These calculated values have been blurred a little, so none is exact.

With exchange and correlation described by approximate r2SCAN meta-GGA, the highest solute-jump saddle-point energy E_sp for diffusion of Ta-site Cr via Ta vacancies in bcc Ta (Im3̄m) is 1.04 eV.
Note on diffusion of Si-site P via Si vacancies in 4H-SiC (P6₃mc, charge state +1) (remark: The program warned of excitonic_instability at the lowest form or on the highest hop, so an electronic state may not be the lowest; At the highest saddle the closed shell isn't the lowest electronic state; If the spin changes on the way, to 2 unpaired electrons, the barrier in r2SCAN could be as low as 5.53 eV; If the spin changes on the way, to 2 unpaired electrons, the barrier in HSE06 could be as low as 6.24 eV): highest solute-jump saddle-point energy E_sp with approximate r2SCAN meta-GGA is about 6.0 eV.
This section concerns Na migration by the vacancy mechanism in CaF2 (Fm-3m, fluorite-type, on Ca's site, paired with a vacancy of Ca, charge -3) (remark: The guest and the vacancy have formal charges of one sign, so they may repel, and be kept together only by the definition), whose highest solute-jump saddle-point energy E_sp in approximate r2SCAN meta-GGA is about 1.7 eV.
Evaluating the highest solute-jump saddle-point energy E_sp for diffusion of O-site Cl via O vacancies in zircon-type HfSiO₄ (I4₁/amd, charge state +3) with approximate r2SCAN meta-GGA gives 3.1 eV.
With the approximate r2SCAN meta-GGA functional, the highest solute-jump saddle-point energy E_sp for diffusion of Cu-site Re via Cu vacancies in fcc Cu (Fm3̄m) (remark: The lowest form has the vacancy as far from the guest as the definition allows, so they may repel, and be kept together only by the definition) works out to about 1.43 eV.
In the approximate r2SCAN meta-GGA description of diffusion of Co-site W via Co vacancies in fluorite-type CoSi₂ (Fm3̄m), the highest solute-jump saddle-point energy E_sp is about 2.6 eV.
Estimated highest solute-jump saddle-point energy E_sp for diffusion of O-site F via O vacancies in bixbyite Sc₂O₃ (Ia3̄, charge state +1) (remark: At the highest saddle the closed shell isn't the lowest electronic state) (approximate r2SCAN meta-GGA): about 1.94 eV.
In approximate r2SCAN meta-GGA, the highest solute-jump saddle-point energy E_sp associated with F migration by the vacancy mechanism in ZnO (P63mc, wurtzite, on O's site, paired with a vacancy of O, charge +1) is about 2.8 eV.
In approximate r2SCAN meta-GGA, the highest solute-jump saddle-point energy E_sp associated with diffusion of Ru-site Ta via Ru vacancies in hcp Ru (P6₃/mmc) is 1.14 eV.
The approximate HSE06 hybrid DFT number for the highest solute-jump saddle-point energy E_sp of Mg migration by the vacancy mechanism in CaF2 (Fm-3m, fluorite-type, on Ca's site, paired with a vacancy of Ca, charge -2) is about 1.12 eV.
Checked the approximate HSE06 hybrid DFT highest solute-jump saddle-point energy E_sp for diffusion of Te-site P via Te vacancies in zinc-blende CdTe (F4̄3m, charge state +1) and got 1.83 eV.
With the approximate r2SCAN meta-GGA functional, the highest solute-jump saddle-point energy E_sp for Ge migration by the vacancy mechanism in ZrO2 (P21/c, monoclinic, on Zr's site, paired with a vacancy of Zr, charge -4) works out to 2.50 eV.
For a system consisting of diffusion of O-site Cl via O vacancies in rutile SnO₂ (P4₂/mnm, charge state +1) (remark: The lowest form has the vacancy as far from the guest as the definition allows, so they may repel, and be kept together only by the definition), the approximate HSE06 hybrid DFT highest solute-jump saddle-point energy E_sp is 2.2 eV.
If approximate HSE06 hybrid DFT is used for diffusion of Si-site Sb via Si vacancies in 4H-SiC (P6₃mc, charge state -2, unpaired electrons: 1), the resulting highest solute-jump saddle-point energy E_sp is 1.6 eV.
The approximate r2SCAN meta-GGA data give the highest solute-jump saddle-point energy E_sp for diffusion of Sn-site Y via Sn vacancies in rutile SnO₂ (P4₂/mnm, charge state -5) (remark: r2SCAN's barrier changed by -0.40 eV from the smaller supercell to the larger, so it may not be converged in the cell's size; The guest and the vacancy have formal charges of one sign, so they may repel, and be kept together only by the definition) as about 1.81 eV.
The approximate r2SCAN meta-GGA functional places the highest solute-jump saddle-point energy E_sp for Zr migration by the vacancy mechanism in Ni (Fm-3m, fcc, on Ni's site, paired with a vacancy of Ni) at about 0.25 eV.
The predicted highest solute-jump saddle-point energy E_sp for Sn migration by the vacancy mechanism in SiC (P63mc, 4H, on Si's site, paired with a vacancy of Si, charge -2, unpaired electrons: 2), using approximate HSE06 hybrid DFT, is about 1.8 eV.
